Estimated by a model fitted to DFT

monoclinic HfO2 (space group P21/c), interstitial Cu next to interstitial O | ML-estimated HSE06 hybrid DFT | binding energy for Cuᵢ•• + Oᵢ× -> (Cuᵢ–Oᵢ)•• (positive = bound) 0.26 eV
wurtzite GaN (space group P6₃mc, no. 186), nearest-neighbor Cl_N–Zn_Ga pair | estimated HSE06 hybrid DFT | binding energy for Fermi energy at the valence band edge (positive = bound) 1.21 eV